Throughout this document, values are a machine-learned model's estimates of what the named functional would produce, not calculations or measurements. Some random noise has been added.

The predicted defect-defect binding energy for Cd occupying one Ge site in the first coordination shell of N on the Si sublattice in SiGe (remark: all defects neutral), using surrogate HSE06, is about 2.4 eV.
Within surrogate r2SCAN, the dopant segregation energy (positive if the dopant prefers the semiconductor interior to every interface site) for interstitial Mn at the Si(001) face beneath a layer of Sc3Si5 (remark: an idealized interface) comes to about -1.99 eV.
The value we adopt for the surrogate HSE06 pairwise binding energy of the nearest-neighbour pair of C occupying one Ge site and one Zn atom in an interstitial position in Ge (Fd-3m) (remark: all defects neutral) is about 0.16 eV.
System: the ScGe (CrB type)/Si(110) interface with Ni at an interstitial site (remark: an idealized interface); functional: surrogate r2SCAN; interface segregation energy (referenced to the dopant inside the semiconductor, negative if the best interface site attracts it): about -2.3 eV.
Within the surrogate r2SCAN approximation, the solute segregation energy (energy with the dopant at its preferred interface site less that with it in the semiconductor) for In on the Si sublattice at the interface of Si(110) with an overlayer of Rh2Si (remark: an idealized interface) takes the value -1.34 eV.
The surrogate r2SCAN value of the relaxed separation work for TiN(001)/LaPO4(010) (monazite structure) with B at 7.0 atoms per nm² between film and substrate (remark: not checked against measurements) is 0.6 J/m².
Using surrogate r2SCAN, we find that the relaxed separation work for Pt(111) in contact with O-ended delafossite-type PtCoO2(0001) across an interface containing 0.86 ML of S (remark: not checked against measurements) is 0.02 J/m².
With exchange and correlation described by surrogate r2SCAN, the best-site segregation energy (interface minus semiconductor interior) for the In_Si substitutional defect at an interface site in the TaC (rock salt)/Si(001) stack (remark: an idealized interface) is -1.8 eV.
The surrogate r2SCAN result for the work of adhesion (energy per area to part the interface into relaxed surfaces, leaving the impurity where the energy is lower) of the Na(110)/ruthenium diboride-type OsB2(110) boundary decorated with 5.4 O atoms per square nanometre (remark: not checked against measurements) is 1.61 J/m².
